ReTeSCl₄ in No. 82; ML-HSE; predicted Eg 3.01 eV
cubic BaF₂(111)/monoclinic NdSe₂(100) interface; ML-r2SCAN+rVV10 with HSE06 band edges (remark: 4f levels left out); barrier height for holes going from the film to the substrate -5.37 eV
a-Ge₁₂As₁₈Te₅₇Se₁₃; ML-r2SCAN+D3 (remark: a learned potential made the glass); formation energy per atom 0.06 eV per atom
amorphous Na66Ta34 oxide; ML-r2SCAN with HSE06's shift (remark: a learned potential made the glass; this method failed a lab check); predicted Tauc band gap 4.90 eV
Ba₃Sr₃Ag₁₄Ge₈ in No. 12; ML-r²SCAN; compression modulus 59 GPa
TaN₂F₃ (1 0 4̄) surface in No. 11, from the bulk band edges; ML-r2SCAN+rVV10; E_vac − E_VBM 8.14 eV
CePdGa₆ in No. 123; ML-r²SCAN; heat of formation -0.54 eV per atom
PbGe2O6 in P-31m; ML-B3LYP (remark: without LO-TO splitting); top zone-centre optical mode 723 cm⁻¹
crystalline ReCaN₂ electrode on amorphous ZrO₂; ML-r²SCAN (remark: a learned potential made the glass); unrelaxed interfacial separation energy per unit area 2.60 J/m²
FeCo₂Ru₃ (0 0 1) surface in No. 123; an ML model of the study of adsorption in HSE06 (starting from r2SCAN's structures); H adsorption energy (HSE06) -0.67 eV
a-Ge₃₅Te₁₅Se₅₀; ML-r2SCAN+rVV10 (remark: a learned potential made the glass); formation energy per atom -0.12 eV per atom
TiVB (1 3 0) surface in No. 63; ML-GGA-PBEsol; E_vac − EF 4.43 eV
RuTi electrode on amorphous Al₂O₃, with 2 O/nm² at the interface; ML-r²SCAN (remark: a learned potential made the glass; this method failed a lab check); effective workfunction Φ_eff 4.08 eV
Tm(NO₃)(OH)₂ in No. 4; ML-r2SCAN+rVV10; heat of formation -1.72 eV per atom
Sc₄Pt₂Al in No. 166, aluminum diffusing interstitially, path: the easiest; ML-r2SCAN on a learned potential's paths; activation energy for migration 0.60 eV
TiSnS₃ in No. 62, tin on the sulfur site (SnS); ML-HSE (remark: further charges may be stable); (0/-) acceptor level above the valence band 0.55 eV
Sc₃Al₂GePd₂ in No. 1; ML-r²SCAN; compression modulus 107 GPa
fcc Au(100) on top of wurtzite-derived Mg₂PN₃(100); ML-r2SCAN+rVV10 (remark: this method failed a lab check); ideal work of separation (W_sep) 1.18 J/m²
Ba2P2Se6 in P21/c, C on Se's site; ML-r2SCAN+rVV10 with HSE06 band edges (remark: further charges may be stable); (+/0) donor level above the valence band 0.98 eV
La2Pd in Cmce; ML-r2SCAN+rVV10; heat of formation -0.53 eV per atom
LaFeGe₂ (1 3 1) surface in No. 65; ML-r²SCAN; E_vac − EF 3.71 eV
SrSnO₃–La₀.₅Y₀.₅ScO₃ heterointerface on BaSn₀.₅Ge₀.₅O₃(001); an ML model of a dielectric-dependent hybrid + SOC (remark: this method failed a lab check); barrier height for electrons going from the first layer to the second layer 2.52 eV
C₁₈H₂₂Ta₂O₄ in No. 166; ML-r2SCAN+rVV10; effective mass of a hole (m*h) 4.6 m₀
BaZrTeO₆ in No. 149; ML-r²SCAN (remark: without LO-TO splitting); top zone-centre optical mode 679 cm⁻¹
WRh3 on AlGaN2(000-1); ML-r²SCAN; interface energy 1.91 J/m²
Ti₂AsSe₂ homobilayer; ML-r2SCAN+rVV10 (remark: this method failed a lab check); work of adhesion (Wad) 0.373 J/m²
BaGaAsO in Pmc21; ML-r2SCAN+rVV10; conduction-band effective mass 0.240 m₀
Fm-3m LaMg3(100) on R-3c NdAlO3(11-20); ML-r2SCAN+rVV10 with HSE06 band edges (remark: this method failed a lab check; 4f levels left out); n-type SBH 1.06 eV
fcc Al(110) on top of ScGaN₂(010) [Pmc2₁] [wurtzite (10-10)], fit 2; ML-r2SCAN+rVV10 (remark: this method failed a lab check); ideal work of separation (W_sep) 2.20 J/m²
CsZnSnCl₅ in No. 15; ML-r2SCAN+rVV10; conduction-band effective mass 0.89 m₀
LiFeAlH6 in R3; ML-r²SCAN; effective mass of a hole (m*h) 9.3 m₀
CuGeAsTe in No. 29, fluorine substituting for tellurium (FTe); ML-DD-RSH-CAM (remark: further charges may be stable); (+/0) donor level above the valence band 0.25 eV